Estimated by a model fitted to DFT

compound & space group & system & method & remark & result \\
\hline
carborundum & P6_3mc & diffusion of Si-site Cl via Si vacancies, 4H, singly negative & ML-r2SCAN & - & migration barrier 5.48 eV \\
carbon & Fd-3m & Au-C pair (Au_C–C_i) & ML-predicted HSE06 & - & binding energy ((Au_C–C_i)^{0} from Au_C^{0} + C_i^{0}, positive means attraction) 4.71 eV \\
wurtzite ZnO & P63mc & Li on Zn's site next to interstitial Ni & ML-predicted HSE06 & - & binding energy (E_F at the CBM, positive means attraction) 0.87 eV \\
monoclinic HfO2 & P21/c & Ag on Hf's site next to interstitial Co & surrogate HSE06 & shallow levels aren't counted & (+2/+1) thermodynamic transition level above the valence band edge 0.94 eV \\
h-boron nitride & P6_3/mmc & Be substitutional on B neighboring a vanadium interstitial & ML-predicted HSE06 & - & binding energy (E_F at the CBM, positive means attraction) 0.36 eV \\
lithium metatantalate & R3c & interstitial Au (Au_i) diffusion, rhombohedral, singly positive & surrogate HSE06 & - & migration barrier 1.23 eV \\
tin(IV) oxide & P4_2/mnm & interstitial Co (Co_i) diffusion, rutile, singly positive & ML-predicted HSE06 & - & migration barrier 0.44 eV \\
HfZrO4 & Pc & Ge on Hf's site next to Si on Zr's site, an ordered alloy & ML-predicted HSE06 & - & binding energy (Fermi level at the host's own trapped hole's level, positive means attraction) 0.37 eV \\